Formula	Space group	Case	Theory	Remark	Result
HfCo12Ga3	P4/mmm	(111) surface	ML-RPBE	-	E_ads(S) from RPBE -2.25 eV
Hf2TaSC2	P6_3/mmc	-	ML-DFT-r2SCAN	-	intrinsic resistivity at 300 K 29.6 micro-ohm cm
non-crystalline Co78Hf11Zr11	-	-	ML-DFT-r2SCAN	a learned potential made the glass	formation energy E_f -0.05 eV/atom
Sc2O2IF	C2/m	-	ML-DFT-HSE06	-	estimated VBM–CBM gap 3.32 eV
yttrium diboride (YB2)	I4/mmm	migration of the Y vacancy, path: the easiest	ML-r2SCAN on a learned potential's paths	-	activation barrier for hopping 2.19 eV
YRhAl	Pnma	-	ML-DFT-r2SCAN	-	bulk modulus K 115 GPa
NiO2	P-3m1	Gd on Ni's site	ML-r2SCAN+rVV10 with HSE06 band edges	further charges may be stable; 4f levels left out	acceptor ionization energy (0/-1) 1.59 eV
Al3GeTe2	P3m1	-	ML-DFT-r2SCAN	-	intrinsic resistivity at 300 K 38.8 micro-ohm cm
CaRu2S6	P-31m	(10-11) surface, from the bulk band edges	ML-DFT-r2SCAN	-	VBM depth below vacuum 5.70 eV
Ca2TiO4	Pnma	O-site P (P_O)	ML-DFT-HSE06	further charges may be stable	acceptor ionization energy (0/-1) 3.48 eV
CuSnAsS	R3m	As-site C (C_As)	ML-r2SCAN with HSE06 band edges	further charges may be stable	acceptor ionization energy (0/-1) 0.02 eV
Ir(111) on SrSnO3(001) (orthorhombic perovskite structure)	-	-	ML-r2SCAN+rVV10	this method failed a lab check	reversible work per unit area to separate the interface into two free surfaces 1.86 J m⁻²